Formula  Functional  Remark  φBn [eV]
Pd(111) [Fm-3m] contact to Bi2O2Se(101) [I4/mmm]  ML-r2SCAN+rVV10 with HSE06 band edges  this method failed a lab check  -0.1